Compound  Symmetry  Theory  Estimated bandgap energy [eV]
trigonal Y3Sb2Te  P-3m1  ML-HSE06 hybrid DFT  0.00